Machine-learning estimates, not calculations

We ran ML-estimated r2SCAN+rVV10 on cubic LaSb(100) on a rhombohedral PtTe(0001) substrate and found that its W<sub>sep</sub> is 0.78 J m⁻².

We ran ML-estimated r2SCAN+rVV10 on CaCu5-type ThIr<sub>5</sub>(10-10) on a tetragonal NbP(001) substrate and found that its W<sub>sep</sub> is 5.14 J m⁻².

We ran ML-estimated r2SCAN+rVV10 on bcc W(110) on a trigonal HfTe<sub>2</sub>(0001) substrate and found that its W<sub>sep</sub> is 1.23 J m⁻².

When P42/mnm MgH2(110) on F-43m InAs(110) is calculated with ML-estimated r2SCAN+rVV10, the W<sub>sep</sub> is 0.77 J m⁻².

We ran ML-estimated r2SCAN+rVV10 on Fm-3m LaMg3(110) on P4/mmm MnGa(001) and found that its W<sub>sep</sub> is 2.46 J m⁻².

When γ′-Cu<sub>3</sub>Al(021) on a rock-salt ThSe(100) substrate is calculated with ML-estimated r2SCAN+rVV10, the W<sub>sep</sub> is 2.03 J m⁻².

When orthorhombic SrNbO<sub>3</sub>(010) on a cubic AgCl(100) substrate is calculated with ML-estimated r2SCAN+rVV10 (remark: this method failed a lab check: work of separation), the W<sub>sep</sub> is 1.2 J m⁻².

When fcc Al(111) on a β-CdUO<sub>4</sub>(010) substrate is calculated with ML-estimated r2SCAN+rVV10 (remark: this method failed a lab check: work of separation), the W<sub>sep</sub> is 1.39 J m⁻².

We ran ML-estimated r2SCAN+rVV10 on orthorhombic FeB(110) on a tetragonal BaTiO<sub>3</sub>(100) substrate (remark: this method failed a lab check: work of separation) and found that its W<sub>sep</sub> is 1.52 J m⁻².

When I41/amd Sn(100) on Cmcm HfGe2(010) is calculated with ML-estimated r2SCAN+rVV10, the W<sub>sep</sub> is 1.67 J m⁻².

When rutile RuO<sub>2</sub>(110) on a monoclinic ZrSe<sub>3</sub>(001) substrate is calculated with ML-estimated r2SCAN+rVV10 (remark: this method failed a lab check: work of separation), the W<sub>sep</sub> is 0.42 J m⁻².

When cubic CoGa(110) on a hexagonal MoSe<sub>2</sub>(0001) substrate is calculated with ML-estimated r2SCAN+rVV10 (remark: this method failed a lab check: work of separation), the W<sub>sep</sub> is 0.79 J m⁻².

When trigonal Ni<sub>2</sub>In<sub>3</sub>(0001) on a L21 Co<sub>2</sub>FeAl(111) substrate is calculated with ML-estimated r2SCAN+rVV10, the W<sub>sep</sub> is 2.94 J m⁻².

We ran ML-estimated r2SCAN+rVV10 on Na(110)/CaZrO<sub>3</sub>(001) (orthorhombic perovskite type) (remark: this method failed a lab check: a work of adhesion's change between two substrates) and found that its W<sub>sep</sub> is 0.62 J m⁻².

When hexagonal Pt<sub>2</sub>Ge(10-10) on a cubic V<sub>3</sub>Sn(100) substrate is calculated with ML-estimated r2SCAN+rVV10, the W<sub>sep</sub> is 4.28 J m⁻².

We ran ML-estimated r2SCAN+rVV10 on P6222 NbSi2(10-10) on I41/amd TbAsO4(110) (remark: this method failed a lab check: work of separation) and found that its W<sub>sep</sub> is 1.55 J m⁻².